Estimates for ideal, clean interfaces

## interface between Ni(111) and Nb2C(01−11) (anti-CdI2 structure)
estimated r2SCAN+rVV10 results
remark: this method has passed no lab check, and failed one on pairs that react
reversible work per unit area to separate the interface into two free surfaces: 4.02 J/m²

## SrMg2Sb2(10-11)/ZnF2(101) junction
estimated r2SCAN+rVV10 results
work per unit area to separate the interface into two free surfaces: 0.94 J/m²

## Zr3Al3C5(0001)/YPo(100) junction
estimated r2SCAN+rVV10 results
work per unit area to separate the interface into two free surfaces: 1.74 J/m²

## Fd-3m LaRh2(111) on P6/mmm YCu5(11-21)
estimated r2SCAN+rVV10 results
work per unit area to separate the interface into two free surfaces: 2.78 J/m²

## P21/m Pt6Si5(001) on Pnma MoO3(100)
estimated r2SCAN+rVV10 results
remark: this method failed a lab check: work of separation
work per unit area to separate the interface into two free surfaces: 1.1 J/m²

## Ge4As2Te7(0001)/CaSO4(001) junction
estimated r2SCAN+rVV10 results
work per unit area to separate the interface into two free surfaces: 0.25 J/m²

## Nb3Al2C(100)/HoTe(100) junction
estimated r2SCAN+rVV10 results
work per unit area to separate the interface into two free surfaces: 1.88 J/m²

## CaAg(001)/Pt(100) junction
estimated r2SCAN+rVV10 results
work per unit area to separate the interface into two free surfaces: 3.69 J/m²

## MnGa(001)/Pt3Si(10-1) junction
estimated r2SCAN+rVV10 results
work per unit area to separate the interface into two free surfaces: 3.81 J/m²

## P2/c ScNbO4(11-1) on Fm-3m SrTe(100)
estimated r2SCAN+rVV10 results
work per unit area to separate the interface into two free surfaces: 0.7 J/m²

## P63/mmc Cr2AlC(0001) on Im-3m Ra(110)
estimated r2SCAN+rVV10 results
work per unit area to separate the interface into two free surfaces: 1.71 J/m²

## SrBiO3(10-1)/BiSe2(100) junction
estimated r2SCAN+rVV10 results
work per unit area to separate the interface into two free surfaces: 0.98 J/m²

## Ag(001) on Ti-ended Ti5Si3(10−11) (Mn5Si3 structure)
estimated r2SCAN+rVV10 results
remark: this method has passed no lab check, and failed one on pairs that react
reversible work per unit area to separate the interface into two free surfaces: 2.67 J/m²

## Ta2O5(100)/TiO2(101) [I41/amd] junction
estimated r2SCAN+rVV10 results
work per unit area to separate the interface into two free surfaces: 0.85 J/m²

## P-3m1 Co2AlSi2(01-11) on Pnma NdScO3(101)
estimated r2SCAN+rVV10 results
remark: this method failed a lab check: work of separation
work per unit area to separate the interface into two free surfaces: 1.58 J/m²

## Ti3AlC2(0001)/Al(110) junction
estimated r2SCAN+rVV10 results
work per unit area to separate the interface into two free surfaces: 3.42 J/m²

## CuAl(11-2)/Y5Si3(10-10) junction
estimated r2SCAN+rVV10 results
work per unit area to separate the interface into two free surfaces: 2.93 J/m²

## Ag2F(10-10)/ScS(100) junction
estimated r2SCAN+rVV10 results
work per unit area to separate the interface into two free surfaces: 1.98 J/m²

## Fm-3m HfC(100) on I-42d AgAlTe2(101)
estimated r2SCAN+rVV10 results
remark: this method failed a lab check: work of separation
work per unit area to separate the interface into two free surfaces: 1.02 J/m²

## interface between Fe(110) and HfO2(110) (polar orthorhombic hafnia structure)
estimated r2SCAN+rVV10 results
remark: this method failed a lab check: a work of adhesion's change between two substrates
reversible work per unit area to separate the interface into two free surfaces: 2.2 J/m²

## interface between La(111) and LaAlO3(10−10) (rhombohedral perovskite structure)
estimated r2SCAN+rVV10 results
remark: this method failed a lab check: a work of adhesion's change between two substrates
reversible work per unit area to separate the interface into two free surfaces: 1.57 J/m²

## Zr3Al3C5(0001)/BAs(111)B junction
estimated r2SCAN+rVV10 results
remark: this method failed a lab check: work of separation
work per unit area to separate the interface into two free surfaces: 2.83 J/m²

## P63/mmc NiAs(10-10) on P2/c ScTaO4(010)
estimated r2SCAN+rVV10 results
remark: this method failed a lab check: work of separation
work per unit area to separate the interface into two free surfaces: 0.36 J/m²

## Ti3B4(001)/Mg2GeO4(111) junction
estimated r2SCAN+rVV10 results
remark: this method failed a lab check: work of separation
work per unit area to separate the interface into two free surfaces: 3.42 J/m²

## W2C(010)/AlN(10-10) junction
estimated r2SCAN+rVV10 results
remark: this method failed a lab check: work of separation
work per unit area to separate the interface into two free surfaces: 3.5 J/m²

## Na3Sb(10-10)/YAlO3(110) junction
estimated r2SCAN+rVV10 results
work per unit area to separate the interface into two free surfaces: 1.06 J/m²

## Zr2Si(211)/La2O2S(0001) junction
estimated r2SCAN+rVV10 results
remark: this method failed a lab check: work of separation
work per unit area to separate the interface into two free surfaces: 1.54 J/m²

## P-3m1 HfS2(0001) on I-42d AgGaS2(110)
estimated r2SCAN+rVV10 results
work per unit area to separate the interface into two free surfaces: 0.21 J/m²

## Fe2O3(10-11)/MoO3(100) junction
estimated r2SCAN+rVV10 results
work per unit area to separate the interface into two free surfaces: 0.32 J/m²

## interface between Zn(0001) and Y2SiO5(001) (X2 oxyorthosilicate structure)
estimated r2SCAN+rVV10 results
remark: this method failed a lab check: a work of adhesion's change between two substrates
reversible work per unit area to separate the interface into two free surfaces: 0.83 J/m²

## Ti3Al(0001)/VN(100) junction
estimated r2SCAN+rVV10 results
work per unit area to separate the interface into two free surfaces: 3.49 J/m²

## ScGe(010)/Sb2Se3(100) junction
estimated r2SCAN+rVV10 results
remark: this method failed a lab check: work of separation
work per unit area to separate the interface into two free surfaces: 1.03 J/m²